# Estimates from a network trained on simulations for materials that may not exist

ML-DFT (r2SCAN) run on amorphous Zn37Ge33Ti30 oxide (remark: a learned potential made the glass) finished: ε(0) = 14.3